# Values estimated by a neural network for real and hypothetical materials

crystal & space group & system & functional & remark & result \\
\hline
Na16Ti8VC8O27 & P21 & (10-1) surface, from the bulk band edges & ML-hybrid DFT (HSE06) & - & ionization energy 2.95 eV \\
crystalline Mo$_{3}$TiC$_{4}$–a-HfO$_{2}$ interface, interfacial oxygen 2 nm⁻² & - & - & ML-DFT (r2SCAN) & a learned potential made the glass; this method failed a lab check & effective work function 4.15 eV \\
BaGa2SiO6 & P1 & neutral O vacancy, O-rich & ML-DFT (r2SCAN) & - & formation energy 4.05 eV \\
Ca7 F8 N6 Si3 & C2/m & - & ML-r2SCANh & - & electronic permittivity 3.13 \\
Bi1 La1 O4 Zn1 & P-42$_{1}$m & - & ML-DFT (r2SCAN) & - & hole mass 1.40 m_e \\
TlCrH2F6 & C2/c & - & ML-r2SCAN+U+rVV10 & - & mean electron effective mass 9.0 m_e \\
amorphous 42B$_{2}$O$_{3}$–39Al$_{2}$O$_{3}$–19La$_{2}$O$_{3}$ (mol%) & - & - & ML-r2SCAN with HSE06's shift & a learned potential made the glass; this method failed a lab check & estimated Tauc gap 6.56 eV \\
Ce3U3Ag6Pd2Br6O9 & P63mc & - & ML-DFT (r2SCAN) & - & estimated band gap 0.00 eV \\
amorphous Sb46In12Ge10Se32 & - & - & ML-DFT (r2SCAN) & a learned potential made the glass & static dielectric constant 35.8 \\
crystalline MoYN$_{2}$–a-Al$_{2}$O$_{3}$ interface, interfacial oxygen 7 nm⁻² & - & - & ML-DFT (r2SCAN) & a learned potential made the glass; this method failed a lab check & effective work function 4.63 eV \\
amorphous Sb30Ga19Se47S4 & - & - & ML-DFT (r2SCAN) & a learned potential made the glass & static dielectric constant 23.0 \\
LuRh$_{2}$ (111)/Cu$_{2}$CdGeS$_{4}$ (010) stack & - & - & ML-r2SCAN+rVV10 & this method failed a lab check & work of separation 2.43 J/m² \\
P63/mmc Ti2AlN(0001) on Pnma CuSbS2(001) & - & - & ML-r2SCAN+rVV10 with HSE06 band edges & this method failed a lab check & electron barrier 0.68 eV \\
A15 molybdenum & - & isolated Zr impurity & ML-DFT (r2SCAN) & - & heat of solution from its element 0.20 eV \\
Mg2 Mn1 Te3 & Cc & - & ML-hybrid DFT (HSE06) & - & estimated band gap 3.20 eV \\
Cl6 Mn1 Rb2 Sb1 (100) & Fm-3m & - & ML-DFT (r2SCAN) & - & ionization energy 4.87 eV \\
SrZrTeO6 & P-31c & - & ML-DFT (r2SCAN) & - & electronic permittivity 3.39 \\
Ba4 Co3 Mn1 O32 S8 (001) & P-1 & - & an ML model of the study of adsorption in HSE06+D4 (starting from r2SCAN's structures) & - & adsorption energy of NH3 by HSE06+D4 -1.30 eV \\
Cd6 Nd2 S9 (10-10) & P31m & from the bulk band edges & ML-hybrid DFT (HSE06) & 4f levels left out & ionization energy 6.46 eV \\
Pd12Ir6Sn & R-3 & (11-23) surface & ML-DFT (r2SCAN) & - & work function 5.14 eV \\
Ca1 Se2 (110) & I4/mmm & from the bulk band edges & ML-hybrid DFT (HSE06) & - & ionization energy 4.81 eV \\
Zn$_{2}$SiO$_{4}$ (zinc silicate) & Pnnm & Sn$_{\mathrm{Zn}}$ & ML-r2SCAN with HSE06 band edges & further charges may be stable & transition level above valence band (0/-1) 4.50 eV \\
XeF$_{2}$ (101)/BaTe (100) stack & - & - & ML-r2SCAN+rVV10 & this method failed a lab check & work of separation 1.11 J/m² \\
Ca1 Se4 Y3 (111) & Pm-3m & - & ML-DFT (r2SCAN) & - & work function 3.20 eV \\